Machine-learning estimates, not calculations

ML-estimated r2SCAN+rVV10 run on P6/mmm TiB2(0001) on P-3m1 Sc2C(0001) finished: work of separation per unit area = 5.06 J/m^2